Output of a DFT surrogate

crystal	space group	method	logarithmic derivative of the magnetic moment with respect to volume
tetragonal Ti4Cr6Ag10B6Ir5C4	P-4m2, no. 115	ML-r2SCAN	1.42
Zn2LiRuP2	Ibam	ML-r2SCAN	2.77
Ra2MnSe2F2	P-4m2	ML-r2SCAN+rVV10	0.13
monoclinic Cs10Pa2CrPS14	C2, no. 5	ML-r2SCAN	0.07
monoclinic LiCrF4	P21/c, no. 14	ML-r2SCAN+U	0.05
C8H9NiNO6	P-1	ML-r2SCAN+rVV10	-0.03
KMg2Ni2O4	P21/c	ML-r2SCAN+U	0.24
monoclinic CuCaAu2Ga2O8	Pm, no. 6	ML-r2SCAN	0.08
rhombohedral Sc2Nb3Fe2Ge9Ru12	R3m, no. 160	ML-r2SCAN	0.89
YCo5P2	Immm	ML-r2SCAN	4.83
orthorhombic YMoO4	Cmcm, no. 63	ML-r2SCAN+U	0.17
rhombohedral Cu3Cr4Se8	R3m, no. 160	ML-r2SCAN	0.57